These calculated values have been blurred a little, so none is exact

When a Mg atom occupying a Si site beside a C_Si substitution in β-Si3N4 is calculated with approximate HSE06 (remark: the host may rearrange around C_Si–Mg_Si(+1)), the binding energy (attraction positive) for C_Si(+1) + Mg_Si(0) → C_Si–Mg_Si(+1) is 3.48 eV. We ran approximate HSE06 on the C_Si-F_i complex in quartz (SiO2) in P3221 (remark: C_Si–F_i(0) can rearrange into a lower defect; C_Si–F_i can rearrange into a lower defect; F_i can rearrange into a lower defect) and found that its binding energy, neutral complex from neutral partners is 0.77 eV.